# Predictions of a model fitted to DFT for known or invented materials (not calculations)

When Zr6TaZn6PtN11 [Pmm2] is calculated with ML-r2SCAN, the quasi-static Q$_{LSPR}$ (−ε$_{1}$/ε$_{2}$) at 633 nm is 0.11.
We ran ML-r2SCAN on Sr3Pd [I41/amd] and found that its quasi-static Q$_{LSPR}$ (−ε$_{1}$/ε$_{2}$) at 633 nm is 1.05.
We ran ML-r2SCAN on monoclinic Sr$_{3}$Ga$_{7}$Au$_{4}$ [C2/m, No. 12] and found that its quasi-static Q$_{LSPR}$ (−ε$_{1}$/ε$_{2}$) at 633 nm is 0.63.
We ran ML-r2SCAN on NaSr6Ca [Pm-3] and found that its quasi-static Q$_{LSPR}$ (−ε$_{1}$/ε$_{2}$) at 633 nm is 2.39.
When SrAu3Ga4 [P4/mmm] is calculated with ML-r2SCAN, the quasi-static Q$_{LSPR}$ (−ε$_{1}$/ε$_{2}$) at 633 nm is 0.67.
We ran ML-r2SCAN on Ti2BiAs [P63/mmc] and found that its quasi-static Q$_{LSPR}$ (−ε$_{1}$/ε$_{2}$) at 633 nm is 0.00.
When tetragonal Ca$_{2}$MgAg$_{4}$Al$_{3}$ [P$\bar{4}$m2, No. 115] is calculated with ML-r2SCAN, the quasi-static Q$_{LSPR}$ (−ε$_{1}$/ε$_{2}$) at 633 nm is 1.77.
We ran ML-r2SCAN on orthorhombic Cu$_{4}$Au$_{2}$Ca [Cmmm, No. 65] and found that its quasi-static Q$_{LSPR}$ (−ε$_{1}$/ε$_{2}$) at 633 nm is 0.83.